Estimated by a model fitted to DFT

film of I4̄2d CuBS₂(101) on I4₁/a BaAu₂O₄(101)
functional: ML-r²SCAN+rVV10
interfacial work of separation: 0.78 J m⁻²

film of Pnma Ir₂Si(001) on R3̄c InF₃(011̄2)
functional: ML-r²SCAN+rVV10
remark: this method failed a lab check: work of separation
interfacial work of separation: 0.91 J m⁻²

Fm-3m Co2MnGe(100) on Im-3m Nb(111)
functional: ML-r²SCAN+rVV10
interfacial work of separation: 4.84 J m⁻²

I4/mmm Ba2SnO4(001) on Fm-3m CaF2(110)
functional: ML-r²SCAN+rVV10
interfacial work of separation: 0.58 J m⁻²

film of Pm3̄m CsBr(110) on Fm3̄m SrF₂(110)
functional: ML-r²SCAN+rVV10
interfacial work of separation: 0.67 J m⁻²

film of C2/c BiVO₄(010) on Fm3̄m MnS(100)
functional: ML-r²SCAN+rVV10
interfacial work of separation: 1.08 J m⁻²

Pm-3m ZrIr3(110) on Im-3m Fe(110)
functional: ML-r²SCAN+rVV10
interfacial work of separation: 5.05 J m⁻²

P6/mmm MgB2(0001) on C2/m In2Ge2O7(110)
functional: ML-r²SCAN+rVV10
remark: this method failed a lab check: work of separation
interfacial work of separation: 2.57 J m⁻²